ML estimates for real and hypothetical materials (not simulated directly):

According to ML-r2SCAN, tetragonal Ta₃PdAl (No. 107) has an imaginary part of the interband dielectric function at 1.5 eV of 29.6.

According to ML-r2SCAN, BaMg2F6 (P4/mmm) has a vibrational free energy F_vib at T = 1000 K of -283 meV per atom.

At the ML-r2SCAN+U and HSE06 level, rhombohedral MnY₂TiO₆ (No. 146) shows a max. energy harvesting FoM of 5.27 GPa.

At the ML-HSE06 level, monoclinic MgGe₂Se₅ (No. 4) shows a refractive index of 2.40.

According to ML-r2SCAN+rVV10 shifted to the HSE06 gap, tetragonal SrAl₂Te₄ (No. 87) has an E_onset (direct absorption, α = 10/μm) of 3.39 eV.

At the ML-r2SCAN level, triclinic BaCaMgTeO₆ (No. 2) shows a pressure coefficient of the band gap dE_g/dP of 58 meV/GPa.

According to ML-r2SCAN, cubic Ba₂LaPtS₆ (No. 225) has a reflectance at 650 nm of 20.4 %.

At the ML-r2SCAN+rVV10 level, monoclinic Sr₂Ca₂GeSb₂As (No. 12) shows a lightness in the CIE L*a*b* color space of 64.4.